To the reader: each result here is what a machine-learned model estimates the named functional would give, not a calculation or measurement. Some random noise has been added.

Based on estimated HSE06, the pair binding energy (energy of the isolated neutral defects minus that of the neutral pair) for the first-neighbour pair formed by the O_i defect and the Li-on-Ge substitution in SiGe, ordered as zinc blende (the real alloy is random) is estimated at 2.3 eV.
For a system consisting of a single Mo interstitial trapped by a complex of one vacancy and two As on adjoining lattice sites in Ge, the estimated HSE06 trapping energy (energy released when the neutral cluster binds one more neutral interstitial) is 3.19 eV.
The estimated HSE06 functional places the neutral-pair binding energy (positive when the pair is more stable than its separate neutral parts) for a defect pair in rutile TiO2 with one Ni atom in an interstitial position next to an interstitial Sc atom at about -0.5 eV.
System: a single Pt atom replacing Si and interstitial F side by side in hafnon, HfSiO4; functional: estimated HSE06; binding energy (drop in energy from two distant neutral defects to one neutral pair): 2.4 eV.
